Task: estimate the ML-r²SCAN+rVV10 result for amorphous Cu oxynitride with 83% N (remark: a learned potential made the glass).
Answer: formation energy 0.30 eV/atom

Q: What does ML-r²SCAN+rVV10 give for amorphous Zr0.61Si0.19Hf0.1Sr0.1O1.114N0.524 (remark: a learned potential made the glass)?
A: The formation energy is -2.84 eV/atom.

Q: What does ML-r²SCAN+rVV10 give for amorphous Hf58Zr25Mg17 oxide (remark: a learned potential made the glass)?
A: The formation energy is -3.62 eV/atom.

Task: estimate the ML-r²SCAN+rVV10 result for amorphous 26.1La2O3–46.4HfO2–18.8P2O5–8.7SiO2 (mol%) (remark: a learned potential made the glass).
Answer: formation energy -3.42 eV/atom